Neural-network predictions for real and hypothetical materials (not simulated directly).

[ML-DFT-r2SCAN] Cu3Au-type Pt₃Mg(211): work function = 4.71 eV
[ML-r2SCAN+rVV10] Cu₂O (111)–Pt (001) interface (remark: this method failed a lab check): work of separation = 2.36 J/m²
[ML-DFT-r2SCAN] ScAsSe (P4/nmm), neutral vacant Se site, Se-rich: formation energy = 2.11 eV
[ML-r2SCAN+rVV10] CsRb₂Sc₂AlF₁₂(111̄) (P1̄): ionization potential = 7.87 eV
[an ML model of the study of adsorption in HSE06+D4 (starting from r2SCAN's structures)] HoAg₂Ga₂(112) (I4/mmm): adsorption energy of CO by HSE06+D4 = -0.96 eV
[ML-DFT-r2SCAN] crystalline TaVN2 on amorphous HfO2 with 7 O/nm² between them (remark: a learned potential made the glass): unrelaxed work of separation = 4.07 J/m²
[ML-r2SCAN+rVV10] ZnScSbSe3 (Cmcm): shear modulus = 21.3 GPa
[ML-r2SCAN+rVV10] amorphous Ge₄Sb₁₀Te₁₀Se₇₆ (remark: a learned potential made the glass): Young's modulus = 15.0 GPa
[ML-r2SCAN+rVV10 with HSE06 band edges] Li₂SiO₃ (100)–In (101) interface: electron barrier = 3.10 eV
[ML-DFT-r2SCAN] InGa₆Fe₂TaN₁₀ (R3m): formation energy = -0.49 eV per atom
[ML-DFT-r2SCAN] ZnAl2Sn2 (Cm): estimated band gap = 0.00 eV
[ML-r2SCAN+rVV10] TaN (101̄1) [P6̄m2] on cubic InSb (110) (remark: this method failed a lab check): work of separation = 2.43 J/m²
[ML-DFT-r2SCAN] Ti₅In₂Sb₂ (Cmce): formation energy = -0.42 eV per atom
[ML-DFT-r2SCAN] Y₂Ag₂US₆(312̄) (C2/m): ionization potential = 4.74 eV
[ML-HSE06 + SOC] junction between GaAs₁₋ₓSbₓ (x = 0.9375) and In₀.₄₃₇₅Al₀.₅₆₂₅As₀.₆₈₇₅Sb₀.₃₁₂₅ (substrate: GaSb(001)) (remark: this method failed a lab check): electron barrier from the first layer into the second = -0.03 eV
[ML-r2SCAN with HSE06 band edges] Zr₂Rh/Ge (111) metal-semiconductor junction (remark: this method failed a lab check): electron barrier = 0.46 eV
[ML-r2SCAN+rVV10] K₂HfSe₃ (C2/m): formation energy = -1.60 eV per atom
[ML-r2SCAN+rVV10] amorphous Si₀.₅₂Al₀.₄₈O₀.₅₇₃N₀.₇₉₁ (remark: a learned potential made the glass): formation energy = -1.93 eV/atom
[ML-r2SCAN+rVV10 with HSE06 band edges] Fm-3m BaS(100) on P4/nmm LaOF(101): valence offset (film less substrate) = 1.47 eV
[ML-r2SCAN with HSE06 band edges] ordered PbZr₀.₅Ti₀.₅O₃ (R3m), Y incorporated on the Zr sublattice (remark: further charges may be stable): transition level above valence band (0/-1) = 0.29 eV
[ML-DFT-r2SCAN] Na₆Si₈OsAu₆C₃ (I4/mmm): formation energy = -0.19 eV per atom
[ML-HSE06 with spin-orbit coupling where it matters, averaged at 300 K, over all directions] Sr₃MgTe₄ (Cmmm), carriers: holes: mean hole mass in HSE06 = 0.60 mₑ
[ML-DFT-HSE06] amorphous SiAlTiOx (Si:Al:Ti = 80:11:9) (remark: a learned potential made the glass): estimated gap with tail states = 4.86 eV
[ML-DFT-r2SCAN] Ru3Sb on amorphous HfO2 with 2 O/nm² between them (remark: a learned potential made the glass; this method failed a lab check): effective work function = 4.82 eV
[ML-DFT-HSE06] Rb2Cu2Br5 (Pnma): estimated band gap = 0.04 eV
[ML-DFT-r2SCAN] HfAl₈C₇(112̄0) (R3m): work function = 4.39 eV
[ML-r2SCAN+U] K₃MoF₇ (Cm): mean electron effective mass = 14.1 electron masses
[ML-DFT-r2SCAN] AlAsO₄·H₂O(11̄0) (P1̄), from the bulk band edges: ionization potential = 8.25 eV
[an ML model of a dielectric-dependent hybrid + SOC] junction between BaZrO₃ and LaScₓIn₁₋ₓO₃ (x = 0.5) (substrate: LSAT(001)) (remark: this method failed a lab check): electron barrier from the first layer into the second = 1.77 eV
[ML-r2SCAN+rVV10] InTi₃Se₆ (R3̄): formation energy = -1.18 eV per atom
[ML-r2SCAN+rVV10 with HSE06 band edges] Os (101̄0)/single-layer arsenene contact (remark: this method failed a lab check): electron barrier = 0.99 eV
[ML-DFT-r2SCAN] Ca₄Mn₃Ge (Pmm2): shear modulus = 22.0 GPa